Estimates for ideal, clean interfaces

P4/mmm CuAu(001) on F-43m GaP(100) by surrogate r²SCAN+rVV10 (remark: this method failed a lab check: work of separation) => ideal work of separation 2.49 J m⁻²
Pm-3m PdCu3(110) on P4/mbm Hf3Si2(100) by surrogate r²SCAN+rVV10 => ideal work of separation 4 J m⁻²